Estimates for ideal, clean interfaces

ML-predicted r2SCAN+rVV10 gives I41md NbAs(001) on P4/mmm K2PdCl4(001) (remark: this method failed a lab check: work of separation) a work of separation of 1.9 J/m².
ML-predicted r2SCAN+rVV10 predicts that R-3m NaScO2 (10-14) with a R-3m diyttrium carbide (0001) overlayer (remark: this method failed a lab check: work of separation) has a work of separation of 0.81 J/m².
ML-predicted r2SCAN+rVV10 gives Pm-3m SrTl (110) with a P4/mmm platinum manganese (001) overlayer a work of separation of 2.28 J/m².
ML-predicted r2SCAN+rVV10 predicts that F-43m indium phosphide (110) with a P4/nmm HfSiS (001) overlayer (remark: this method failed a lab check: work of separation) has a work of separation of 0.31 J/m².
ML-predicted r2SCAN+rVV10 predicts that Cmcm BaPdS2 (110) with a Fm-3m cobalt (111) overlayer (remark: this method failed a lab check: work of separation) has a work of separation of 1.65 J/m².
ML-predicted r2SCAN+rVV10 predicts that P-3m1 Ag2BaS2 (0001) with a C2/m Ga4GeO8 (001) overlayer has a work of separation of 0.58 J/m².
ML-predicted r2SCAN+rVV10 predicts that P63/mmc ZrNi3 (10-10) with a P63/mmc Pt2B (10-10) overlayer has a work of separation of 4.24 J/m².
ML-predicted r2SCAN+rVV10 gives P63mc gallium nitride (11-20) with a Pm-3m TbMg (110) overlayer (remark: this method failed a lab check: work of separation) a work of separation of 2.48 J/m².
ML-predicted r2SCAN+rVV10 gives I41/amd dimolybdenum nitride (001) with a Fm-3m diiridium phosphide (110) overlayer a work of separation of 3.42 J/m².
ML-predicted r2SCAN+rVV10 predicts that I41md niobium phosphide (001) with a P4/mmm BaNb4O6 (100) overlayer has a work of separation of 3.44 J/m².
ML-predicted r2SCAN+rVV10 predicts that Pm-3m TbZn (110) with a P63/mcm Nb5N6 (10-12) overlayer has a work of separation of 2.77 J/m².
ML-predicted r2SCAN+rVV10 predicts that Im-3m iron (100) with an Im-3m sodium (110) overlayer has a work of separation of 1.08 J/m².
ML-predicted r2SCAN+rVV10 gives Fm-3m iridium (100) with a P63/mmc Nb4AlC3 (0001) overlayer a work of separation of 6.66 J/m².
ML-predicted r2SCAN+rVV10 predicts that magnesium (0001) on an antimony trioxide (100) substrate (remark: this method failed a lab check: a work of adhesion's change between two substrates) has a work of separation of 0.34 J/m².
ML-predicted r2SCAN+rVV10 gives P-3m1 magnesium iodide (0001) with a P63/mcm pentatitanium trisilicide (0001) overlayer (remark: this method failed a lab check: work of separation) a work of separation of 0.62 J/m².
ML-predicted r2SCAN+rVV10 gives Pnnm platinum digermanide (101) with a Fm-3m platinum (100) overlayer a work of separation of 3.65 J/m².
ML-predicted r2SCAN+rVV10 gives I4/mcm dimolybdenum boride (101) with a Pm-3m Ba3SnO (100) overlayer a work of separation of 1.96 J/m².
ML-predicted r2SCAN+rVV10 predicts that P212121 silver metasilicate (001) with an Ibam Ba2ZnAs2 (010) overlayer has a work of separation of 1.86 J/m².
ML-predicted r2SCAN+rVV10 gives R-3m Ti5Al2C3 (0001) with a P63/mmc tantalum disulfide (0001) overlayer a work of separation of 3.39 J/m².
ML-predicted r2SCAN+rVV10 gives Fm-3m barium oxide (100) with a Pm-3m VIr3 (111) overlayer (remark: this method failed a lab check: work of separation) a work of separation of 1.32 J/m².
ML-predicted r2SCAN+rVV10 gives rhodium (001) on a K-terminated potassium magnesium fluoride (001) substrate (remark: this method failed a lab check: a work of adhesion's change between two substrates) a work of separation of 0.41 J/m².
ML-predicted r2SCAN+rVV10 gives Pm-3m VTc(110) on Pbcn AlTaO4(001) (remark: this method failed a lab check: work of separation) a work of separation of 1.82 J/m².
ML-predicted r2SCAN+rVV10 predicts that I-42d copper gallium sulfide (110) with a R-3m arsenic (0001) overlayer (remark: this method failed a lab check: work of separation) has a work of separation of 0.28 J/m².
ML-predicted r2SCAN+rVV10 predicts that P-6m2 niobium nitride (10-11) with a R-3m PtTe (0001) overlayer has a work of separation of 2.11 J/m².